Estimates, from a fitted model

# ML-estimated thermal conductivity k [W/(m K)]; ML-estimated formation enthalpy [eV/atom]; ML-estimated Debye characteristic temperature [K]; ML-estimated bulk modulus [GPa]
Rb3ZnSiAs3 | 1.0 -0.53 180 22
Ge3O10SrY2 (P-1) | 2.3 -2.8 430 110
Au4CeNd8O22Sb | 1.8 -2.6 330 130
AgLiS | 1.2 -0.78 270 54
Na2O6TeZr | 3.7 -2.3 580 140
BiSbO3 (Pnma) | 1.3 -1.4 230 45
Fe2Ti2O7 | 5.8 -2.6 610 200
MnPt3Se7 | 2.2 -0.42 210 54
Cu3NbS3.3Se0.7 | 2.9 -0.69 290 45
Br3CoO9 | 2.1 -0.18 250 25
CdGe0.08As2Sn0.92 | 4.8 -0.14 230 60
S0.9Te0.1 (P3121) | 1.4 -0.02 180 12
Tb2O2.25Se0.75 (C2/m) | 5.3 -3.6 360 120
H2Mg2O7Si2 | 3.9 -2.7 700 90
ClH2O6RbTe2Zn | 0.8 -1.4 230 27
Ba3GaSb3 | 0.9 -1.0 180 31
AgSbSe1.7S0.3 | 0.30 -0.22 170 41
Cu12O4S13 | 4.4 -0.31 260 56
CoS6Sb2 | 2.8 -0.29 260 39
AlP2Sc | 11 -1.2 440 80
In2Se6SnZn | 1.2 -0.62 190 32
F6NiPd | 3.9 -1.7 350 42
BiLiSr | 2.2 -0.9 210 34
TlSbO1.5S0.5 | 1.2 -1.0 160 23